Task: estimate the ML-HSE06+SOC result for MgSe$_{1-x}$Te$_{x}$ (x = 0.75)/In$_{0.1875}$Al$_{0.8125}$As$_{0.5625}$Sb$_{0.4375}$ grown on InP(001) (remark: this method failed a lab check).
Answer: valence band offset of the first layer with respect to the second layer -0.8 eV

Q: What does ML-HSE06 hybrid DFT give for Gd$_{2}$H$_{2}$Br$_{3}$Cl (P3m1, No. 156)?
A: The predicted band gap is 4.7 eV.

Q: What does ML-r2SCAN+rVV10 give for a (110)-oriented Co$_{2}$IrSi surface (F$\bar{4}$3m, No. 216)?
A: The work function Φ is 5.1 eV.

Q: What does ML-r2SCAN meta-GGA give for Eu$_{2}$Hf$_{7}$S$_{11}$ (C2/m, No. 12)?
A: The predicted band gap is 0.0 eV.

Q: What does ML-HSE06 hybrid DFT give for the point defect $\mathrm{N_{O}}$ in langasite-type Ca$_{3}$Al$_{3}$NbSi$_{2}$O$_{14}$ (remark: further charges may be stable)?
A: The acceptor ionization energy (0/-) is 2.3 eV.

Task: estimate the ML-r2SCAN+rVV10 result for the I4/mcm Ta$_{2}$Si (101)/P$\bar{3}$m1 Zr$_{5}$Te$_{6}$ (11$\bar{2}$0) interface (remark: this method failed a lab check).
Answer: work per unit area to separate the interface into two free surfaces 2.5 J/m²

Task: estimate the ML-RPBE result for the (0001) surface of Ta16AuNi4C8Se8 (P63/mmc).
Answer: ΔE_O (RPBE) 2.3 eV

Q: What does ML-r2SCAN meta-GGA give for La$_{2}$BiS (P$\bar{1}$, No. 2)?
A: The predicted band gap is 0.0 eV.